ML-r²SCAN+rVV10 predicts that mercury vanadium iodide (Hg2VI) [Cmcm] has a ρ0λ product of 50.8 ×10⁻¹⁶ Ω m².
ML-DFT (r2SCAN) gives the Y-Pd-Ag compound Y2Pd5Ag [Pbam] a ρ0λ product of 24.6 ×10⁻¹⁶ Ω m².
ML-DFT (r2SCAN) predicts that the Dy-Pd-Ga compound Dy4PdGa12 [Im-3m] has a ρ0λ product of 29.7 ×10⁻¹⁶ Ω m².
ML-DFT (r2SCAN) predicts that BaHoAl2Ni3Pt [P2/c] has a ρ0λ product of 17.0 ×10⁻¹⁶ Ω m².